Estimates, from a fitted model

# ML-estimated volume per atom [Å³]; ML-estimated θ_D [K]; ML-estimated bulk modulus B [GPa]; ML-estimated shear modulus G [GPa]; ML-estimated melting point [K]
VFeH$_4$ClO$_3$ | 10.79 367 39.0 23 870
Hg$_2$ZnS$_3$ | 23.2 201 63 21 1200
NbNdNaKO$_5$ | 15.15 384 78 39 1700
Ir$_2$Fe$_2$La | 17.26 213 146 47 1700
Al$_{1.08}$Ag$_{0.92}$Se$_{2.1}$ | 23.9 215 57 18 1200
Ta3Tl | 18.58 197 171 55 2000
IrAl$_6$Cs$_3$O$_{12}$ | 16.11 369 69 36 1800
Sn$_2$LaBaS$_6$ | 24.2 264 51 27 1300